# Surrogate-model predictions

With ML-DFT-r2SCAN, we obtain for Cu7Ca3Ge4 in Imm2, no. 44 an imaginary part of the dielectric function at 633 nm of 19.7.
Calculations on ZrCu3Mn2 in P63/mmc with ML-DFT-r2SCAN yield an imaginary part of the dielectric function at 633 nm of 20.2.
With ML-DFT-r2SCAN, we obtain for Ru2LaH4 in P42/mnm, no. 136 an imaginary part of the dielectric function at 633 nm of 16.9.
Calculations on Ag2SrSb2 in I4/mmm, no. 139 with ML-r2SCAN+rVV10 yield an imaginary part of the dielectric function at 633 nm of 13.5.